- C (P63/mmc), dilute Al solute: ML-r2SCAN+rVV10 heat of solution from its element 6.03 eV